Surrogate-model predictions

formula & space group & case & functional & remark & result \\
\hline
wurtzite GaN & P63mc & Na on Ga's site next to Re on Ga's site & ML-estimated HSE06 & shallow levels aren't counted & E(0/-1) − E_VBM 2.47 eV \\
cubic BN & - & first-neighbour pair formed by the Si_B substitutional defect and Zn at a site normally held by B & surrogate HSE06 & - & stabilization energy of the pair in Si_B(+1) + Zn_B(-1) → Si_B–Zn_B(0) 0.71 eV \\
bulk 2H-WSe2 & - & interstitially diffusing Ru carrying total charge 0 & surrogate r2SCAN & - & hopping barrier for long-range diffusion 1.4 eV \\
zircon-type ZrSiO4 & - & Lu_Si substitutional defect and Sn substituting for Zr on neighbouring sites & ML-predicted HSE06 & - & reaction energy gain for Lu_Si(+1) + Sn_Zr(+1) → Lu_Si–Sn_Zr(+2) 0.34 eV \\
zinc-blende GaP & F-43m & one Mn atom in an interstitial position and a single Cu interstitial side by side & ML-estimated HSE06 & - & complex binding energy with E_F at mid-gap 0.28 eV \\
2H-MoS2 & P63/mmc & Nb at a site normally held by Mo in the first coordination shell of a single Ti atom replacing Mo & estimated HSE06 & shallow levels aren't counted & ε(-2/-3) above the valence band maximum 1.14 eV \\
β-Ga2O3 & - & single Cd atom replacing Ga immediately neighbouring Ca on the Ga sublattice & ML-estimated HSE06 & - & binding energy (positive if they attract) (Ca_Ga(-1) + Cd_Ga(-1) → Ca_Ga–Cd_Ga(-2)) -0.44 eV \\
TiO2 & - & interstitial Fe atoms [+4], anatase & ML-estimated HSE06 & - & migration enthalpy 0.98 eV \\